Formula, Space group, Case, Theory, Remark, Result
amorphous Te70Al15Zn15 oxide, -, -, ML-r2SCAN meta-GGA, a learned potential made the glass, static dielectric constant ε0 16.8
Ca3PF3, P1, Se on P's site, ML-r²SCAN with HSE06 band edges, further charges may be stable, charge-state transition level (1+/0) referenced to the VBM 2.56 eV
a-Zr0.6Sm0.4O1.8/Ga2AsSb interface, -, -, ML-r²SCAN with hybrid band edges, a learned potential made the glass; this method failed a lab check; 4f levels left out, Ec(Zr0.6Sm0.4O1.8) - Ec(Ga2AsSb) 2.20 eV
Na3Mg2H7, "P-1, No. 2", -, ML-r2SCAN meta-GGA, -, effective mass of holes 1.67 mₑ
Al0.4375Ga0.5625Sb/MgS0.4375Te0.5625 on GaSb(001), -, -, ML-HSE06 with spin–orbit coupling, this method failed a lab check, Ec(MgS0.4375Te0.5625) - Ec(Al0.4375Ga0.5625Sb) 0.14 eV
BiAuO3 (110) surface, "Pbcm, No. 57", -, ML-r2SCAN meta-GGA, -, VBM depth below vacuum 5.27 eV
In0.0625Ga0.9375P0.3125Sb0.6875/In0.4375Al0.5625As on InP(110), -, -, ML-HSE06 with spin–orbit coupling, this method failed a lab check, Ev(In0.0625Ga0.9375P0.3125Sb0.6875) - Ev(In0.4375Al0.5625As) 0.81 eV
Sc12Co7Ni14GeSb7, C2, -, ML-r2SCAN meta-GGA, -, Drude plasma frequency 1.51 eV
Ho2Pt5, P21/m, -, ML-r²SCAN+rVV10, -, formation enthalpy -1.14 eV atom⁻¹
AgScBr4, I41/a, -, ML-r²SCAN and HSE06, -, static dielectric constant 7.2
LiMgAlSeO6, "R3, No. 146", -, ML-r2SCAN meta-GGA, -, rigidity modulus 104 GPa
Li2Pd (10-10) surface, "P6/mmm, No. 191", -, ML-r2SCAN meta-GGA, -, workfunction 2.71 eV
Si0.51Y0.41Al0.08O0.619N0.757 glass, -, -, ML-r²SCAN+rVV10, a learned potential made the glass, density 4.00 g/cm3
amorphous In62Mo21Sc17 oxide, -, -, ML-r2SCAN meta-GGA, a learned potential made the glass, static dielectric constant ε0 17.7
YSc3Ni2Hg, Cmmm, (010) surface, ML-r2SCAN meta-GGA, -, workfunction 3.42 eV
71Ta2O5–29La2O3 glass (mol%), -, -, ML-r²SCAN with HSE06's shift, a learned potential made the glass; this method failed a lab check, predicted Tauc bandgap Eg 4.87 eV
BaAlIrZn, "R3m, No. 160", -, ML-r2SCAN meta-GGA, -, predicted band gap 0.00 eV
Zn(HF)2(AsF6)2, "P-1, No. 2", -, ML-r2SCAN meta-GGA, -, formation enthalpy -2.19 eV atom⁻¹
HgCd2, "I4/mmm, No. 139", -, ML-r2SCAN meta-GGA, -, compression modulus 48.3 GPa
NbRh3/AlGaN2(10-10) Schottky contact, -, -, ML-r2SCAN meta-GGA, -, interface energy E_int 2.05 J/m^2
MgSn2O5 (001) surface, "P-1, No. 2", -, ML-r2SCAN meta-GGA, -, VBM depth below vacuum 6.68 eV
Ge10Al18Ag14Te58 glass, -, -, ML-r²SCAN+rVV10, a learned potential made the glass, density 5.62 g/cm3
Ag6Mo10O33, "P-1, No. 2", F on the O site (FO), ML-r²SCAN with HSE06 band edges, further charges may be stable, charge-state transition level (1+/0) referenced to the VBM 2.14 eV
Be3WN4, "Pmn21, No. 31", "neutral vacant N site (VN), N-rich limit", ML-r2SCAN meta-GGA, -, E_f 4.05 eV
Si0.64Ta0.3Al0.06O1.439N0.454 glass, -, -, an ML model of a learned potential, -, density 4.11 g/cm3
Cu4ZnSe4, "P-43m, No. 215", -, ML-HSE06 hybrid DFT, -, predicted band gap 0.00 eV
Ba4Rh, "Cmmm, No. 65", -, "ML-r²SCAN+rVV10, from the Fermi surface", -, mean free-carrier plasma frequency ωpl 2.14 eV
amorphous Hf48Ba40Li12 oxide, -, -, ML-r²SCAN with HSE06's shift, a learned potential made the glass; this method failed a lab check, predicted Tauc bandgap Eg 5.17 eV
Ge9Se53S38 glass, -, -, ML-r²SCAN+rVV10, a learned potential made the glass, density 3.39 g/cm3
"Nb6C5/silicon(100) Schottky contact, with B segregated at the interface", -, -, ML-r²SCAN with HSE06 band edges, this method failed a lab check, Schottky barrier Φn 0.39 eV
V2Be, "R3, No. 146", -, ML-r2SCAN meta-GGA, -, rigidity modulus 82 GPa
vanadium(110)/Mg-terminated potassium magnesium fluoride (001) interface, -, -, ML-r²SCAN+rVV10 with HSE06 band edges, -, Schottky barrier Φn 3.47 eV